At the ML-r2SCAN+rVV10 level, non-crystalline Hf<sub>0.65</sub>B<sub>0.35</sub>O<sub>1.28</sub>N<sub>0.36</sub> (remark: a learned potential made the glass) shows a modulus of elasticity in tension of 131 GPa.